Machine-learning estimates, not calculations

Task: estimate the surrogate r2SCAN result for interstitial Ru, q = +2 in MoS2 (P63/mmc) (bulk 2H).
Answer: kinetic barrier to long-range diffusion 1.34 eV

Q: What does surrogate HSE06 give for S interstitial carrying total charge -2 in garnet Y3Al5O12?
A: The migration barrier is 1.12 eV.

Task: estimate the ML-estimated r2SCAN result for Ge in interstitial configuration [+2] in WSe2 (P63/mmc) (bulk 2H).
Answer: migration barrier 1.39 eV

Q: What does ML-r2SCAN give for Cu migration by the vacancy mechanism in Ru (P63/mmc) (hcp, on Ru's site, paired with a vacancy of Ru)?
A: The activation energy for migration is 2.09 eV.